formula  symmetry  functional  magnetization M [μB per atom]
LiY7Ir16O48  Cm, #8  ML-DFT (r2SCAN)  0.001
Cd14AlSb  P-6m2, #187  ML-DFT (LDA)  0.000